Values estimated by a neural network for known or invented materials (not simulated directly):

Within ML-r2SCAN+rVV10 shifted to the HSE06 gap, Sr5N3H in P63/mcm is found to have an index of refraction for c-polarized light (589 nm) of 2.80. TiTaVO6 in P4_2nm was studied in ML-r2SCAN+U shifted to the HSE06 gap, where its index of refraction for c-polarized light (589 nm) equals 2.46. Within ML-r2SCAN shifted to the HSE06 gap, LuGaO3 in R3 is found to have an index of refraction for c-polarized light (589 nm) of 1.96. RbDyO2 in R-3m was studied in ML-r2SCAN+rVV10 shifted to the HSE06 gap, where its index of refraction for c-polarized light (589 nm) equals 1.83. Within ML-r2SCAN+rVV10 shifted to the HSE06 gap, P12Li16CoGa2O8 in Imm2 is found to have an index of refraction for c-polarized light (589 nm) of 2.63. Within ML-r2SCAN shifted to the HSE06 gap, AuAlWO6 in Pc is found to have an index of refraction for c-polarized light (589 nm) of 2.53. RaCaCuO3 in C2/m was studied in ML-r2SCAN shifted to the HSE06 gap, where its index of refraction for c-polarized light (589 nm) equals 2.07. InAlSeS2 in P61 was studied in ML-r2SCAN+rVV10 shifted to the HSE06 gap, where its index of refraction for c-polarized light (589 nm) equals 2.49. Mg11Ti4O16 in C2 was studied in ML-r2SCAN+U shifted to the HSE06 gap, where its index of refraction for c-polarized light (589 nm) equals 2.14. Within ML-r2SCAN+rVV10 shifted to the HSE06 gap, K2Al2Sb3 in P2_1/c is found to have an index of refraction for c-polarized light (589 nm) of 3.52. Within ML-r2SCAN+rVV10 shifted to the HSE06 gap, CdInAlTe4 in C2/m is found to have an index of refraction for c-polarized light (589 nm) of 3.33. Within ML-r2SCAN shifted to the HSE06 gap, RbAl(CO3)2 in R-3 is found to have an index of refraction for c-polarized light (589 nm) of 1.46. YAgTeSe in Cmm2 was studied in ML-r2SCAN+rVV10 shifted to the HSE06 gap, where its index of refraction for c-polarized light (589 nm) equals 3.46. Within ML-r2SCAN shifted to the HSE06 gap + spin-orbit coupling, LaPtF in R-3m is found to have an index of refraction for c-polarized light (589 nm) of 3.43. Se12Ca8O2N4 in C2/m was studied in ML-r2SCAN+rVV10 shifted to the HSE06 gap, where its index of refraction for c-polarized light (589 nm) equals 2.57. Within ML-r2SCAN shifted to the HSE06 gap, Lu2O2(SeO4) in C2/c is found to have an index of refraction for c-polarized light (589 nm) of 1.95. Within ML-r2SCAN shifted to the HSE06 gap, Li3LuSb2 in P-3m1 is found to have an index of refraction for c-polarized light (589 nm) of 4.30. Within ML-r2SCAN shifted to the HSE06 gap, BaNb2O3(VO4)2 in R-3c is found to have an index of refraction for c-polarized light (589 nm) of 2.21. Within ML-r2SCAN shifted to the HSE06 gap, KNaAlTlO4 in Cc is found to have an index of refraction for c-polarized light (589 nm) of 1.84. Within ML-r2SCAN+rVV10 shifted to the HSE06 gap, Ag2TcBr6 in R-3 is found to have an index of refraction for c-polarized light (589 nm) of 2.75. NaLiMnTe2 in P3m1 was studied in ML-r2SCAN+rVV10 shifted to the HSE06 gap, where its index of refraction for c-polarized light (589 nm) equals 2.52. Within ML-r2SCAN+rVV10 shifted to the HSE06 gap, BiSeBr in P3m1 is found to have an index of refraction for c-polarized light (589 nm) of 3.08. Within ML-r2SCAN+U+rVV10 shifted to the HSE06 gap, AgVAsCl6 in Pmc21 is found to have an index of refraction for c-polarized light (589 nm) of 2.18. Within ML-r2SCAN shifted to the HSE06 gap, Sr6Co(CN2)2N3 in Cc is found to have an index of refraction for c-polarized light (589 nm) of 2.58.